Estimated by a model fitted to DFT

## Ti$_{3}$AlC(100)/YSb(100) stack
ML-estimated r2SCAN+rVV10 results
work of separation: 1.63 J/m²

## tetragonal BaTiO$_{3}$(100)/orthorhombic SrZrO$_{3}$(010) stack
ML-estimated r2SCAN+rVV10 results
work of separation: 3.06 J/m²

## Rh(111)/NbTe$_{4}$(100) stack
ML-estimated r2SCAN+rVV10 results
work of separation: 1.74 J/m²

## FeNi(001)/PbSb$_{2}$O$_{6}$(10$\bar{1}$2) stack
ML-estimated r2SCAN+rVV10 results
remark: this method failed a lab check: work of separation
work of separation: 2.97 J/m²

## CaGeN$_{2}$(001)/SiO$_{2}$(001) (I$\bar{4}$2d) stack
ML-estimated r2SCAN+rVV10 results
work of separation: 2.48 J/m²

## ZrH$_{2}$(112)/Sc$_{2}$C(01$\bar{1}$1) stack
ML-estimated r2SCAN+rVV10 results
work of separation: 2.44 J/m²

## IrSi(101)/Pd$_{7}$Se$_{4}$(110) stack
ML-estimated r2SCAN+rVV10 results
work of separation: 2.56 J/m²

## NbB$_{2}$(10$\bar{1}$1)/CaTiO$_{3}$(100) stack
ML-estimated r2SCAN+rVV10 results
remark: this method failed a lab check: work of separation
work of separation: 1.18 J/m²